Estimates from a network trained on simulations for materials that may not exist.

Calculations on H₂₆C₁₈SN₁₀O₇ in P1̄ with ML-HSE yield an estimated bandgap of 3.67 eV. With ML-HSE, we obtain for SrHfSe₃ (strontium hafnium selenide) in Cmcm an estimated bandgap of 0.93 eV.